Estimated by a model fitted to DFT

Formula & Method & Remark & Work of separation [J/m²] \\
\hline
Fm-3m LaSe(100) on P63/mmc Mo2GaC(0001) & ML-r²SCAN+rVV10 & - & 2.24 \\
cubic FeNi$_{3}$(110)/hexagonal CdSe(11$\bar{2}$0) interface & ML-r²SCAN+rVV10 & this method failed a lab check: work of separation & 1.75 \\
face-centered cubic Al(110)/cubic NiMnSb(100) interface & ML-r²SCAN+rVV10 & - & 3.04 \\
face-centered cubic Pd(110)/monoclinic Pt$_{3}$Si(11$\bar{1}$) interface & ML-r²SCAN+rVV10 & - & 3.49 \\
hexagonal HfB$_{2}$(11$\bar{2}$0)/α-B$_{6}$O(01$\bar{1}$2) interface & ML-r²SCAN+rVV10 & this method failed a lab check: work of separation & 4.14 \\
hexagonal TaS$_{2}$(0001)/cubic Pd$_{3}$Sn(111) interface & ML-r²SCAN+rVV10 & - & 1.36 \\
tetragonal PdHg(101)/trigonal Ta$_{2}$C(10$\bar{1}$0) interface & ML-r²SCAN+rVV10 & - & 3.94 \\
cubic Fe(110)/orthorhombic Ti$_{6}$Ge$_{5}$(011) interface & ML-r²SCAN+rVV10 & - & 3.98 \\